A fitted model's guesses for known or invented materials:

W$_2$B (101) (CuAl2 structure) covered by Ir (001); ML-r2SCAN+rVV10 (remark: this method failed a lab check); ideal work of separation (W$_{sep}$): 6.01 J m⁻²
PbWO$_4$ (101) (scheelite structure) covered by Pt (111); ML-r2SCAN+rVV10 (remark: this method failed a lab check); ideal work of separation (W$_{sep}$): 0.73 J m⁻²
KCl (001) (rock salt structure) covered by Re (0001); ML-r2SCAN+rVV10 (remark: this method failed a lab check); ideal work of separation (W$_{sep}$): 0.43 J m⁻²
SrF$_2$ (110) (fluorite structure) covered by TiAl (101); ML-r2SCAN+rVV10 (remark: this method failed a lab check); ideal work of separation (W$_{sep}$): 0.66 J m⁻²
NiAl(110) on YOF(0001) (rhombohedral oxyfluoride structure); ML-r2SCAN+rVV10 (remark: this method failed a lab check); ideal work of separation (W$_{sep}$): 0.42 J m⁻²
V$_2$C (111) (ζ-Fe2N structure) covered by CoAl (110); ML-r2SCAN+rVV10 (remark: this method failed a lab check); ideal work of separation (W$_{sep}$): 3.44 J m⁻²
W$_2$C (101) (ζ-Fe2N structure) covered by Pt (111); ML-r2SCAN+rVV10 (remark: this method failed a lab check); ideal work of separation (W$_{sep}$): 4.42 J m⁻²
PbF$_2$ (110) (fluorite structure) covered by Ba (110); ML-r2SCAN+rVV10 (remark: this method failed a lab check); ideal work of separation (W$_{sep}$): 1.78 J m⁻²